Wherever a method is named below, the value is a machine-learned estimate of what it would give, not a calculation or measurement. Some random noise has been added.

With exchange and correlation described by ML-estimated r2SCAN, the relaxed film-substrate work of separation for an interface holding 2.00 ML of F between K(110) and Hf-ended HfB2(0001) (aluminium diboride structure) (remark: not checked against measurements) is about 0.4 J/m².
As for MoN-ended δ-MoN-type MoN(11-20) covered first with Zr impurities at 9.9e14 cm⁻² and then with Au(111) (remark: this method has passed no lab check, and failed one on pairs that react), the film-substrate work of separation (including relaxation, with the impurity remaining on the surface where it is more stable) with ML-estimated r2SCAN+rVV10 comes out at 3.83 J/m².
For the Fe(110)/bixbyite-type Sc2O3(110) interface after the addition of Mg at 0.42 monolayer coverage (remark: not checked against measurements), the relaxed adhesion energy (work per area to split the interface, minimized over which surface keeps the impurity) expected from ML-estimated r2SCAN is 1.84 J/m2.
The predicted work of separation (relaxed, with the impurity staying on whichever surface gives the lower energy) for the Sn(100)/rock salt-type ZrN(110) stack with C at 0.85 monolayer coverage between the layers (remark: not checked against measurements), using ML-estimated r2SCAN, is 0.98 J/m2.
